Estimates, from a fitted model

For each compound: ML-estimated Young's modulus [GPa]; ML-estimated temperature of fusion [K]; ML-estimated energy of formation [eV/atom]; ML-estimated characteristic Debye temperature [K]; ML-estimated bulk modulus K [gigapascals]
La0.46Ho2.54NbO7 (C2221) is 191, 2309, -3.64, 430, 140
Ti0.73Hf0.27N (Fm-3m) is 443, 3164, -1.83, 670, 290
Fe0.9Ni0.1 is 182, 1644, -0.01, 420, 150
V3.37Ga0.63 is 175, 1665, -0.17, 440, 160
V0.98Nb0.02 is 97, 2117, -0.05, 380, 160
RbC is 17.8, 869, 0.00, 160, 17
TaNbFe2O8 is 213, 1813, -2.46, 500, 200
TmIn2C2 is 175, 1641, -0.07, 350, 110